Estimated by a model fitted to DFT

Compound & Space group & System & Functional & Result \\
\hline
4H-SiC & P63mc & As on C's site next to interstitial K & ML-predicted HSE06 & binding energy E$_b$ for neutral pair from neutral constituents (positive if bound) -0.03 eV \\
wurtzite aluminum nitride & P6$_3$mc, No. 186 & beryllium-for-aluminum substitution neighboring a tungsten-for-aluminum substitution (BeAl–WAl) & estimated HSE06 & binding energy E$_b$ for $\mathrm{Be_{Al}}^{-}$ + $\mathrm{W_{Al}}^{0}$ ⇌ ($\mathrm{Be_{Al}}$–$\mathrm{W_{Al}}$)$^{-}$ (positive if bound) 0.16 eV \\
h-BN & P63/mmc & Ag on B's site next to Na on B's site & ML-predicted HSE06 & binding energy E$_b$ for $\mathrm{Ag_{B}}^{-}$ + $\mathrm{Na_{B}}^{2-}$ ⇌ ($\mathrm{Ag_{B}}$–$\mathrm{Na_{B}}$)$^{3-}$ (positive if bound) -0.04 eV \\
alpha-aluminum oxide & - & silver-for-aluminum substitution neighboring a missing oxygen atom (AgAl–VO) & estimated HSE06 & binding energy E$_b$ for $\mathrm{Ag_{Al}}^{0}$ + $\mathrm{v_{O}}^{2+}$ ⇌ ($\mathrm{Ag_{Al}}$–$\mathrm{v_{O}}$)$^{2+}$ (positive if bound) 1.26 eV \\
m-hafnia & - & selenium-for-oxygen substitution neighboring a tantalum-for-hafnium substitution (SeO–TaHf) & surrogate HSE06 & binding energy E$_b$ for $\mathrm{Se_{O}}^{0}$ + $\mathrm{Ta_{Hf}}^{-}$ ⇌ ($\mathrm{Se_{O}}$–$\mathrm{Ta_{Hf}}$)$^{-}$ (positive if bound) 0.7 eV \\
wurtzite zinc oxide & - & aluminum-for-zinc substitution neighboring a sodium interstitial defect ($\mathrm{Al_{Zn}}$–$\mathrm{Na_{i}}$) & estimated HSE06 & binding energy E$_b$ for neutral pair from neutral constituents (positive if bound) -0.55 eV \\
InGaZnO$_4$ (IGZO) & P2/m, No. 10 & lanthanum-for-indium substitution neighboring a strontium-for-zinc substitution (LaIn–SrZn), atomically ordered alloy & ML-predicted HSE06 & binding energy E$_b$ for $\mathrm{La_{In}}^{0}$ + $\mathrm{Sr_{Zn}}^{+}$ ⇌ ($\mathrm{La_{In}}$–$\mathrm{Sr_{Zn}}$)$^{+}$ (positive if bound) 0.09 eV \\
zinc blende gallium arsenide & - & magnesium-for-gallium substitution neighboring a nickel-for-gallium substitution (MgGa–NiGa) & ML-estimated HSE06 & binding energy E$_b$ for $\mathrm{Mg_{Ga}}^{-}$ + $\mathrm{Ni_{Ga}}^{-}$ ⇌ ($\mathrm{Mg_{Ga}}$–$\mathrm{Ni_{Ga}}$)$^{2-}$ (positive if bound) -0.24 eV \\